Output of a DFT surrogate (not first-principles results).

## Pt8MoReCu2 [No. 115]
ML-DFT-r2SCAN results
largest principal plasma frequency: 3.91 eV